These calculated values have been blurred a little, so none is exact

HfZrO4 (space group Pc), nearest-neighbour pair of one W atom in place of a host Hf atom and C on the O sublattice, an ordered alloy
functional: approximate HSE06
thermodynamic 0/-1 level above the valence band: 4.65 eV

hafnon, HfSiO4, Ti on Hf's site next to Y on Hf's site
functional: approximate HSE06
0/-1 ionization level above the VBM: 0.18 eV